Machine-learning estimates for real and hypothetical materials (not first-principles results).

1. CaFe3Au2 [P6/mmm, #191]: ML-r2SCAN formation energy per atom including spin-orbit coupling -0.1 eV/atom
2. Yb2ZnInN [P2_1/m, #11]: ML-r2SCAN+rVV10 elastic stiffness constant C66 42 GPa
3. Hf2TiS6 [C2/m, #12], 300 K: ML-r2SCAN+rVV10 median lifetime of heat-carrying phonons 21 ps
4. CaCu6Si2 [P4/mmm, #123]: ML-r2SCAN Fermi-level density of states 0.29 per eV per atom